Surrogate-model predictions

HfO2 (Pca21), complex of interstitial Li and a Li interstitial / ML-predicted HSE06 / complex binding energy with E_F at the host's own trapped hole's level -0.03 eV
germanium, substitutional S on the Ge sublattice next to a Cu atom at an interstitial site / estimated HSE06 / binding energy with pair and constituents neutral 0.79 eV
ZnTe (F-43m), nearest-neighbor pair of a Ga atom occupying a Zn site and a Be atom occupying a Zn site / surrogate HSE06 / binding energy with pair and constituents neutral 0.11 eV
theta-Al2O3, nearest-neighbor pair of the aluminum vacancy and sodium substituting for aluminum / ML-HSE06 / binding energy with pair and constituents neutral 1.78 eV
α-quartz SiO2 (P3221), Zn occupying one Si site in the first coordination shell of interstitial F / ML-HSE06 / binding energy (positive if they attract) (Zn_Si(0) + F_i(0) → Zn_Si–F_i(0)) 1.4 eV
cubic BAs (F-43m), substitutional Cd on the B site and the As monovacancy on neighbouring sites / surrogate HSE06 / binding energy for Cd_B(-1) + v_As(0) → Cd_B–v_As(-1) 2.59 eV
bixbyite In2O3, 1NN complex of Sb on the In sublattice with Al at a site normally held by In / ML-estimated HSE06 / charge-conserving binding energy for Al_In(0) + Sb_In(+2) → Al_In–Sb_In(+2) 0.07 eV
3C-SiC, first-neighbour pair formed by O occupying one C site and one As atom in place of a host Si atom / ML-HSE06 / binding energy evaluated at the valence band's top -1.66 eV